# Predictions of a model fitted to DFT for known or invented materials (not simulated directly)

1. Mg₄Ag₂ZnGa₂ (P-1, no. 2): ML-r2SCAN elastic stiffness constant C12 45 GPa
2. Ti₂AlVO₆ (R3, no. 146): ML-r2SCAN+U mass-specific isochoric heat capacity at 298 K 0.676 kJ/(kg K)